Compound & Space group & System & Method & Work function [eV] \\
\hline
Hf3Zr2Ag3(011) slab & No. 63 & - & ML-r2SCAN & 3.80 \\
RhAs2 & Pa-3 & (100) surface & ML-r2SCAN & 4.88 \\